Estimates for ideal, clean interfaces

I4/m Ti5Te4(100) on Pnma ZrPtGe(100)
functional: ML-r2SCAN+rVV10
work of separation: 1.8 J/m²

BaS3(100) [P-42_1m] on LaP(100) [Fm-3m]
functional: ML-r2SCAN+rVV10
work of separation: 1.1 J/m²

TaN(11-20) [P-6m2] on Ba3As2O8(0001) [R-3m]
functional: ML-r2SCAN+rVV10
remark: this method failed a lab check: work of separation
work of separation: 1.6 J/m²

ScS(100) [Fm-3m] on LaNi2(110) [Fd-3m]
functional: ML-r2SCAN+rVV10
work of separation: 1.8 J/m²

P63/mmc V2AlC(10-10) on Imm2 Cu2SnTe3(010)
functional: ML-r2SCAN+rVV10
work of separation: 1.1 J/m²

NbSe2(0001) [P6_3/mmc] on LaTe(100) [Fm-3m]
functional: ML-r2SCAN+rVV10
work of separation: 1.6 J/m²

NaMgF3(001) [Pnma] on IrSb3(110) [Im-3]
functional: ML-r2SCAN+rVV10
work of separation: 0.4 J/m²

P63/mmc PtSn(10-10) on P21/c Co2Al9(101)
functional: ML-r2SCAN+rVV10
work of separation: 2.3 J/m²

Re(0001) [P6_3/mmc] on Si(110) [Fd-3m]
functional: ML-r2SCAN+rVV10
remark: this method failed a lab check: work of separation
work of separation: 3.9 J/m²

Ag(001)/In2O3(11−20) (corundum type)
functional: ML-r2SCAN+rVV10
remark: this method failed a lab check: a work of adhesion's change between two substrates
work of separation: 1.1 J/m²

HfRu(100) [Pm-3m] on W(100) [Im-3m]
functional: ML-r2SCAN+rVV10
work of separation: 7.6 J/m²

CuZn(110) on CaTiO3(001) (orthorhombic perovskite structure)
functional: ML-r2SCAN+rVV10
remark: this method failed a lab check: a work of adhesion's change between two substrates
work of separation: 0.9 J/m²

Ba3SnO(111) [Pm-3m] on Mo(110) [Im-3m]
functional: ML-r2SCAN+rVV10
work of separation: 2.1 J/m²

ScAl3(110) [Pm-3m] on LiF(100) [Fm-3m]
functional: ML-r2SCAN+rVV10
remark: this method failed a lab check: work of separation
work of separation: 0.6 J/m²

Pr2O2Te(101) [I4/mmm] on Sc2O2S(0001) [P6_3/mmc]
functional: ML-r2SCAN+rVV10
work of separation: 0.5 J/m²

Ta5B6(010) [Cmmm] on BaZnOS(010) [Cmcm]
functional: ML-r2SCAN+rVV10
remark: this method failed a lab check: work of separation
work of separation: 0.9 J/m²

Ti3Al(10-10) [P6_3/mmc] on Er(10-11) [P6_3/mmc]
functional: ML-r2SCAN+rVV10
work of separation: 3 J/m²

Ti2GaN(0001) [P6_3/mmc] on Ba2MgWO6(111) [Fm-3m]
functional: ML-r2SCAN+rVV10
remark: this method failed a lab check: work of separation
work of separation: 1.9 J/m²

ZrB2(10-11) [P6/mmm] on TiO2(110) [P4_2/mnm]
functional: ML-r2SCAN+rVV10
remark: this method failed a lab check: work of separation
work of separation: 1.6 J/m²

C2/c Pd5B2(201) on I41/amd YSi2(101)
functional: ML-r2SCAN+rVV10
work of separation: 3.4 J/m²

NbN(100) [Fm-3m] on Au(111) [Fm-3m]
functional: ML-r2SCAN+rVV10
work of separation: 1.7 J/m²

YNi2(100) [Fd-3m] on MgBe2N2(0001) [P-3m1]
functional: ML-r2SCAN+rVV10
remark: this method failed a lab check: work of separation
work of separation: 1.6 J/m²

Fm-3m ErSb(100) on I4/mmm ZrAl3(001)
functional: ML-r2SCAN+rVV10
work of separation: 1.6 J/m²

CuTe(001) [Pmmn] on Ni2In3(10-10) [P-3m1]
functional: ML-r2SCAN+rVV10
work of separation: 0.9 J/m²